Surrogate-model predictions (not simulated directly).

ML-r2SCAN meta-GGA predicts that Ag4Au4In in I4/mmm has a unscreened plasma energy of free electrons of 7.68 eV.
ML-r2SCAN meta-GGA gives Co2WGa in P4/mmm a unscreened plasma energy of free electrons of 4.61 eV.
ML-r2SCAN meta-GGA predicts that Pt2ScO6 in I-4m2 has a unscreened plasma energy of free electrons of 1.39 eV.
ML-r2SCAN meta-GGA gives SrIrGa6 in P4/mmm a unscreened plasma energy of free electrons of 5.31 eV.
ML-r2SCAN meta-GGA predicts that Mg2Ag6In in P-3m1 has a unscreened plasma energy of free electrons of 7.28 eV.
ML-r2SCAN meta-GGA predicts that Er10Mn13C18 in I-43m has a unscreened plasma energy of free electrons of 1.24 eV.
ML-r2SCAN meta-GGA predicts that Fe2Co4SnGe2S in Cm has a unscreened plasma energy of free electrons of 2.50 eV.
ML-r2SCAN meta-GGA gives Ni7Ge in Fm-3m a unscreened plasma energy of free electrons of 4.08 eV.
ML-r2SCAN meta-GGA predicts that Y4Mg2V5GeC2 in P4/mmm has a unscreened plasma energy of free electrons of 1.92 eV.
ML-r2SCAN meta-GGA predicts that TiV5FeMo2Pd in Immm has a unscreened plasma energy of free electrons of 3.42 eV.
ML-r2SCAN meta-GGA predicts that Sr2Fe4Ni2SbAs2N3 in Cm has a unscreened plasma energy of free electrons of 1.65 eV.
ML-r2SCAN meta-GGA gives HfMo2C3 in Immm a unscreened plasma energy of free electrons of 4.51 eV.
ML-r2SCAN meta-GGA predicts that Sr8Cu3Mg4N5 in Immm has a unscreened plasma energy of free electrons of 2.32 eV.
ML-r2SCAN meta-GGA gives CaScNi2Si4 in Amm2 a unscreened plasma energy of free electrons of 4.83 eV.
ML-r2SCAN meta-GGA predicts that Ti2TaIn in P4/mmm has a unscreened plasma energy of free electrons of 3.54 eV.
ML-r2SCAN meta-GGA predicts that Zn3Cu14Ni2Ir4 in Pbam has a unscreened plasma energy of free electrons of 3.99 eV.